Machine-learning estimates, not calculations

1. tetragonal Hf2Ge(101) on tetragonal YB4(110): ML-estimated r2SCAN+rVV10 work of separation per unit area 3.5 J/m^2
2. Fm-3m GeTe(100) on R-3 CaSnF6(11-20): ML-estimated r2SCAN+rVV10 work of separation per unit area 0.3 J/m^2
3. pyrite-type PdAs2(111) on C40 TaGe2(0001): ML-estimated r2SCAN+rVV10 work of separation per unit area 2.5 J/m^2
4. fcc Pt(100) on rhombohedral Sb2Te3(0001): ML-estimated r2SCAN+rVV10 (remark: this method failed a lab check: work of separation) work of separation per unit area 1.9 J/m^2
5. Sr(111)/β-NaFeO2-structured MgSiN2(100) interface: ML-estimated r2SCAN+rVV10 (remark: this method failed its lab check) interface separation energy 1.6 J/m^2
6. tetragonal SrGa4(101) on tetragonal GeO2(100): ML-estimated r2SCAN+rVV10 (remark: this method failed a lab check: work of separation) work of separation per unit area 1.1 J/m^2
7. hexagonal MgB2(10-11) on orthorhombic BaAg2(112): ML-estimated r2SCAN+rVV10 work of separation per unit area 1.5 J/m^2
8. Fm-3m Ir(110) on Pbam Bi2Al4O9(100): ML-estimated r2SCAN+rVV10 (remark: this method failed a lab check: work of separation) work of separation per unit area 0.7 J/m^2
9. Cmcm LaRh(010) on P42/nmc Nb4O5(100): ML-estimated r2SCAN+rVV10 work of separation per unit area 2.1 J/m^2
10. c-BN(110) on rhombohedral Ga2O3(01-12): ML-estimated r2SCAN+rVV10 work of separation per unit area 1.2 J/m^2
11. fcc Al(100) on tetragonal Ti5Se4(110): ML-estimated r2SCAN+rVV10 work of separation per unit area 1.1 J/m^2
12. cubic FeRh(110) on tetragonal BaSe3(100): ML-estimated r2SCAN+rVV10 (remark: this method failed a lab check: work of separation) work of separation per unit area 2.5 J/m^2